Machine-learning estimates for real and hypothetical materials.

[ML-r²SCAN] SbBO₆Te (P2₁, No. 4): electronic permittivity by r2SCAN = 3.8
[ML-HSE] AlGeP (P3m1, No. 156): electronic permittivity = 10
[ML-r²SCANh] Pb₅Ge₃Co₂O₁₅ (Cm, No. 8): electronic permittivity = 5.9
[ML-r²SCAN] SnTi₁₅O₃₂ (P-4m2, No. 115): electronic permittivity by r2SCAN = 5.8